ML-r²SCAN+U+rVV10 predicts that CePbW$_2$Cl$_{14}$ (space group C2/m) has a ΔH$_f$ of -1.40 eV per atom.